Approximate values: calculated results with some random noise added.

If approximate HSE06 hybrid DFT is used for C on O's site next to Sr on Zr's site in monoclinic ZrO2 (P21/c), the resulting (−4/−2) level's depth below the conduction band minimum is about 1.0 eV.
In this work, the (+1/+2) level's depth below the conduction band minimum for the complex formed by a Be dopant on a B site and the N vacancy (Be_B–V_N) in boron nitride (F-43m) at the approximate HSE06 hybrid DFT level is about 5.0 eV.
The predicted (0/+1) level's depth below the conduction band minimum for the complex formed by Al on a lattice site and P on a lattice site (Al_C–P_C) in diamond (carbon), using approximate HSE06 hybrid DFT, is about 4.42 eV.
The approximate HSE06 hybrid DFT result for the (+3/+5) level's depth below the conduction band minimum of the complex formed by a C dopant on an O site and a Ga dopant on a Hf site (C_O–Ga_Hf) in HZO (Pc, chemically ordered alloy) (remark: the host may rearrange around C_O–Ga_Hf(+5); C_O–Ga_Hf(+5) may not be converged) is 3.04 eV.
For the complex formed by a Mg dopant on a Si site and a Si antisite on the N site (Mg_Si–Si_N) in beta-silicon nitride, we find the approximate HSE06 hybrid DFT (−3/−2) level's depth below the conduction band minimum to be 2.07 eV.
The approximate HSE06 hybrid DFT result for the (−2/−1) level's depth below the conduction band minimum of the complex formed by a Be dopant on a Ga site and a C dopant on an O site (Be_Ga–C_O) in beta-gallium oxide is about 0.69 eV.
Evaluating the (−2/−1) level's depth below the conduction band minimum for the complex formed by an Ag dopant on a Zn site and the Zn vacancy (Ag_Zn–V_Zn) in cubic zinc sulfide (remark: Ag_Zn–v_Zn can rearrange into a lower defect) with approximate HSE06 hybrid DFT gives about 2.41 eV.
The short answer is that the approximate HSE06 hybrid DFT (−1/0) level's depth below the conduction band minimum for La on Hf's site in monoclinic HfO2 (P21/c) is about 4.48 eV.
In the approximate HSE06 hybrid DFT description of Sc on Hf's site next to Ti on Hf's site in HfO2 (Pca21) (remark: the host may rearrange around Sc_Hf–Ti_Hf(+1); the host may rearrange around Sc_Hf–Ti_Hf(+2)), the (+1/+2) level's depth below the conduction band minimum is 5.78 eV.
If you need the (+1/+2) level's depth below the conduction band minimum for the complex formed by a Mg dopant on a B site and the N vacancy (Mg_B–V_N) in c-boron nitride, approximate HSE06 hybrid DFT gives about 5.18 eV.
Density functional theory with approximate HSE06 hybrid DFT puts the (−1/+5) level's depth below the conduction band minimum for the complex formed by a C dopant on an O site and a Ta dopant on a Zr site (C_O–Ta_Zr) in monoclinic zirconia at 2.28 eV.
In this work, the (−1/0) level's depth below the conduction band minimum for the complex formed by a C dopant on a N site and a Sc dopant on a Ga site (C_N–Sc_Ga) in gallium nitride at the approximate HSE06 hybrid DFT level is about 1.53 eV.
As for F in an interstitial position (F_i) in monoclinic hafnium oxide (remark: F_i(+1) can rearrange into a lower defect; the host may rearrange around F_i(0); F_i can rearrange into a lower defect), the (0/+1) level's depth below the conduction band minimum with approximate HSE06 hybrid DFT comes out at about 5.19 eV.
If approximate HSE06 hybrid DFT is used for the complex formed by a Be dopant on a B site and an O dopant on a N site (Be_B–O_N) in h-boron nitride (remark: at or just beyond a band edge in HSE06), the resulting (−1/0) level's depth below the conduction band minimum is about -0.64 eV.
